In$_3$GaSb$_2$ in No. 26 | ML-r2SCAN+rVV10 | interband ε$_2$ at 1.5 eV: 50.7
MgTh$_3$N in No. 63 | ML-DFT-r2SCAN | interband ε$_2$ at 1.5 eV: 33.7
Ru1 Si6 Zn1 in #123 | ML-DFT-r2SCAN | interband ε$_2$ at 1.5 eV: 22.5
Ba$_3$Bi$_5$O$_{12}$ in No. 230 | ML-DFT-r2SCAN | interband ε$_2$ at 1.5 eV: 0.602
CaAg$_2$Cu$_3$ in No. 71 | ML-DFT-r2SCAN | interband ε$_2$ at 1.5 eV: 14.4
Ba3AlGa3B3Ir6S3 in Imm2 | ML-DFT-r2SCAN | interband ε$_2$ at 1.5 eV: 12.1
Sc$_4$Th$_3$S in No. 65 | ML-DFT-r2SCAN | interband ε$_2$ at 1.5 eV: 28.9
BaGa3Pd in Pm-3m | ML-DFT-r2SCAN | interband ε$_2$ at 1.5 eV: 30.6
ZnNi$_4$PtPb$_4$ in No. 15 | ML-DFT-r2SCAN | interband ε$_2$ at 1.5 eV: 26.3
Ca5Ga3 in P4/ncc | ML-DFT-r2SCAN | interband ε$_2$ at 1.5 eV: 23.4
SrBi$_7$As$_6$Pd$_2$ in No. 63 | ML-r2SCAN+rVV10 | interband ε$_2$ at 1.5 eV: 35.9
Sr5Mg4Ag in P4/mmm | ML-DFT-r2SCAN | interband ε$_2$ at 1.5 eV: 7.3
Ta$_6$Cr$_7$ in No. 166 | ML-DFT-r2SCAN | interband ε$_2$ at 1.5 eV: 39.8
Nd$_5$RhTe$_4$ in No. 87 | ML-r2SCAN+rVV10 | interband ε$_2$ at 1.5 eV: 5.98
Sr$_2$Mg in No. 62 | ML-DFT-r2SCAN | interband ε$_2$ at 1.5 eV: 11.0
PdTi$_3$ in No. 139 | ML-DFT-r2SCAN | interband ε$_2$ at 1.5 eV: 32.1
Rh$_3$Si$_4$ in No. 62 | ML-DFT-r2SCAN | interband ε$_2$ at 1.5 eV: 12.7
PtCu$_4$Al in No. 216 | ML-DFT-r2SCAN | interband ε$_2$ at 1.5 eV: 15.5
Pd3Te2 in C2/m | ML-r2SCAN+rVV10 | interband ε$_2$ at 1.5 eV: 19.5
Ba$_5$Pt$_4$Ag in No. 123 | ML-DFT-r2SCAN | interband ε$_2$ at 1.5 eV: 10.8
Ta$_4$V$_2$C$_5$ in No. 12 | ML-DFT-r2SCAN | interband ε$_2$ at 1.5 eV: 28.1
VInIrZn in No. 216 | ML-DFT-r2SCAN | interband ε$_2$ at 1.5 eV: 24.1
Y$_2$Pd$_4$Cd$_3$Ru in No. 225 | ML-DFT-r2SCAN | interband ε$_2$ at 1.5 eV: 22.1
NbZn5Ag8Pt20 in Cmmm | ML-DFT-r2SCAN | interband ε$_2$ at 1.5 eV: 34.1